Machine-learning estimates, not calculations

Calculations on the Fm3̄m CrN(100)/Fd3̄m ZnCr₂O₄(100) interface with estimated r2SCAN+rVV10 yield an interfacial work of separation of 1.98 J/m².
Calculations on the I4/mcm BaTe₂(100)/Fdd2 Sr₃P₄(010) interface with estimated r2SCAN+rVV10 yield an interfacial work of separation of 0.75 J/m².
With estimated r2SCAN+rVV10, we obtain for the Fd3̄m HfMo₂(110)/R3̄m B₆O(011̄2) interface (remark: this method failed a lab check: work of separation) an interfacial work of separation of 4.21 J/m².
Calculations on the P3̄m1 Ti₂O(101̄0)/P2₁/c MoO₂(101̄) interface with estimated r2SCAN+rVV10 yield an interfacial work of separation of 4.9 J/m².
With estimated r2SCAN+rVV10, we obtain for R-3m Ti8C5(0001) on Fm-3m GdSb(100) an interfacial work of separation of 2.82 J/m².
With estimated r2SCAN+rVV10, we obtain for I41/amd MoB(001) on P-421m BaS3(001) (remark: this method failed a lab check: work of separation) an interfacial work of separation of 1.48 J/m².
With estimated r2SCAN+rVV10, we obtain for P-3m1 PtSe2(0001) on I4/mmm Ca4Bi2O(001) (remark: this method failed a lab check: work of separation) an interfacial work of separation of 0.66 J/m².
With estimated r2SCAN+rVV10, we obtain for the P6/mmm BaAg₅(0001)/Fm3̄m K₂PtCl₆(111) interface (remark: this method failed a lab check: work of separation) an interfacial work of separation of 1.18 J/m².
Calculations on the Pnma ThSe₂(001)/P3̄m1 MgBr₂(0001) interface with estimated r2SCAN+rVV10 yield an interfacial work of separation of 0.26 J/m².
Calculations on the I4₁/amd YVO₄(100)/I4/mmm Ba₂ZnN₂(101) interface with estimated r2SCAN+rVV10 yield an interfacial work of separation of 0.59 J/m².
With estimated r2SCAN+rVV10, we obtain for the P3̄m1 Ta₂C(0001)/R3̄ Y₆WO₁₂(112̄0) interface (remark: this method failed a lab check: work of separation) an interfacial work of separation of 1.54 J/m².
With estimated r2SCAN+rVV10, we obtain for the Fm3̄m Ac(111)/Im3̄m Ta(111) interface an interfacial work of separation of 2.78 J/m².
With estimated r2SCAN+rVV10, we obtain for Pnnm CuSe2(101) on P63/mmc GaS(0001) (remark: this method failed a lab check: work of separation) an interfacial work of separation of 0.24 J/m².
With estimated r2SCAN+rVV10, we obtain for the R3̄m PtCoO₂(011̄2)/P31c Ge₃N₄(101̄0) interface (remark: this method failed a lab check: work of separation) an interfacial work of separation of 1.34 J/m².
With estimated r2SCAN+rVV10, we obtain for the Fm3̄m HgF₂(110)/Fm3̄m RaF₂(111) interface an interfacial work of separation of 2.22 J/m².
Calculations on the Cmcm HfSi₂(021)/Pm3̄m YbIn(110) interface with estimated r2SCAN+rVV10 yield an interfacial work of separation of 2.24 J/m².